Estimated by a model fitted to DFT

{"compound": "tetragonal CoSn2(101)/tetragonal Nb3Si(100) junction", "method": "ML-r²SCAN+rVV10", "work of interfacial separation [J m⁻²]": 2.6}
{"compound": "tetragonal AgGaSe2(101)/cubic Ge(111) junction", "method": "ML-r²SCAN+rVV10", "work of interfacial separation [J m⁻²]": 1.1}
{"compound": "Pb(001)/IrO2(100) interface", "method": "ML-r²SCAN+rVV10", "remark": "this method has passed no lab check, and failed one on pairs that react", "work of separation (WoS) [J m⁻²]": 1.7}
{"compound": "Pa-3 SrN2O6(110) on F-43m GaSb(110)", "method": "ML-r²SCAN+rVV10", "work of interfacial separation [J m⁻²]": 0.3}
{"compound": "P-3m1 CaMg2Sb2(0001) on Immm Sr2PdO3(001)", "method": "ML-r²SCAN+rVV10", "work of interfacial separation [J m⁻²]": 1.2}
{"compound": "Fe(110) on TeO2(101) (paratellurite structure)", "method": "ML-r²SCAN+rVV10", "remark": "this method failed a lab check: a work of adhesion's change between two substrates", "work of separation (WoS) [J m⁻²]": 1.8}
{"compound": "Fm-3m LaTe(100) on Pa-3 MgSe2(100)", "method": "ML-r²SCAN+rVV10", "remark": "this method failed a lab check: work of separation", "work of interfacial separation [J m⁻²]": 1.6}
{"compound": "cubic ErMg(100)/tetragonal Sr2TiO4(001) junction", "method": "ML-r²SCAN+rVV10", "remark": "this method failed a lab check: work of separation", "work of interfacial separation [J m⁻²]": 2.3}
{"compound": "tetragonal VNi3(101)/cubic TiN(100) junction", "method": "ML-r²SCAN+rVV10", "work of interfacial separation [J m⁻²]": 3.1}
{"compound": "tetragonal TaAs(103)/monoclinic ZnWO4(010) junction", "method": "ML-r²SCAN+rVV10", "remark": "this method failed a lab check: work of separation", "work of interfacial separation [J m⁻²]": 0.6}
{"compound": "Hf(0001) on LaAlO3(10−14) (rhombohedral perovskite structure)", "method": "ML-r²SCAN+rVV10", "remark": "this method failed a lab check: a work of adhesion's change between two substrates", "work of separation (WoS) [J m⁻²]": 2.4}
{"compound": "orthorhombic ScGe(010)/orthorhombic V3B4(001) junction", "method": "ML-r²SCAN+rVV10", "work of interfacial separation [J m⁻²]": 3.1}
{"compound": "hexagonal Pd2Si(0001)/hexagonal Al5C3N(0001) junction", "method": "ML-r²SCAN+rVV10", "remark": "this method failed a lab check: work of separation", "work of interfacial separation [J m⁻²]": 2}
{"compound": "cubic Ag(111)/tetragonal CdSnAs2(110) junction", "method": "ML-r²SCAN+rVV10", "remark": "this method failed a lab check: work of separation", "work of interfacial separation [J m⁻²]": 1.2}
{"compound": "cubic HoMg(100)/cubic Cu3Au(100) junction", "method": "ML-r²SCAN+rVV10", "work of interfacial separation [J m⁻²]": 3.2}
{"compound": "hexagonal GaN(11-20)/rhombohedral Al6Ge5(10-11) junction", "method": "ML-r²SCAN+rVV10", "work of interfacial separation [J m⁻²]": 2.2}
{"compound": "orthorhombic CuTe(001)/orthorhombic YSi(010) junction", "method": "ML-r²SCAN+rVV10", "work of interfacial separation [J m⁻²]": 1.3}
{"compound": "cubic Co(110)/tetragonal HfO2(001) junction", "method": "ML-r²SCAN+rVV10", "remark": "this method failed a lab check: work of separation", "work of interfacial separation [J m⁻²]": 1.6}
{"compound": "cubic MgAg(110)/tetragonal SnO2(110) junction", "method": "ML-r²SCAN+rVV10", "remark": "this method failed a lab check: work of separation", "work of interfacial separation [J m⁻²]": 2}
{"compound": "tetragonal ZrGeO4(001)/tetragonal HfO2(001) junction", "method": "ML-r²SCAN+rVV10", "work of interfacial separation [J m⁻²]": 3.5}
{"compound": "tetragonal GeO2(100)/orthorhombic ZnCl2(010) junction", "method": "ML-r²SCAN+rVV10", "work of interfacial separation [J m⁻²]": 0.5}
{"compound": "tetragonal Zr2Ni(101)/hexagonal Dy(0001) junction", "method": "ML-r²SCAN+rVV10", "work of interfacial separation [J m⁻²]": 2.8}
{"compound": "tetragonal TaP(103)/orthorhombic Co2Si(101) junction", "method": "ML-r²SCAN+rVV10", "work of interfacial separation [J m⁻²]": 3.8}
{"compound": "tetragonal NbAs(001)/orthorhombic Ti2Se(100) junction", "method": "ML-r²SCAN+rVV10", "work of interfacial separation [J m⁻²]": 3.8}
{"compound": "cubic PaN(100)/cubic Al(110) junction", "method": "ML-r²SCAN+rVV10", "work of interfacial separation [J m⁻²]": 1.6}
{"compound": "I4/m Ta4N5(100) on P-4m2 InGaAs2(100) [zincblende (110)]", "method": "ML-r²SCAN+rVV10", "remark": "this method failed a lab check: work of separation", "work of interfacial separation [J m⁻²]": 1.4}
{"compound": "orthorhombic SrNbO3(101)/tetragonal ZnIn2Se4(100) junction", "method": "ML-r²SCAN+rVV10", "remark": "this method failed a lab check: work of separation", "work of interfacial separation [J m⁻²]": 1.2}
{"compound": "cubic NiAl(110)/tetragonal Th2N2Te(101) junction", "method": "ML-r²SCAN+rVV10", "remark": "this method failed a lab check: work of separation", "work of interfacial separation [J m⁻²]": 1.2}
{"compound": "Fm-3m Cs2GeF6(111) on R-3m YOF(0001)", "method": "ML-r²SCAN+rVV10", "work of interfacial separation [J m⁻²]": 0.3}
{"compound": "cubic LaS(100)/cubic PbF2(111) junction", "method": "ML-r²SCAN+rVV10", "remark": "this method failed a lab check: work of separation", "work of interfacial separation [J m⁻²]": 1}
{"compound": "cubic PtIn2(111)/cubic Al(100) junction", "method": "ML-r²SCAN+rVV10", "work of interfacial separation [J m⁻²]": 1.7}
{"compound": "tetragonal LuVO4(100)/monoclinic V2O5(001) junction", "method": "ML-r²SCAN+rVV10", "work of interfacial separation [J m⁻²]": 0.6}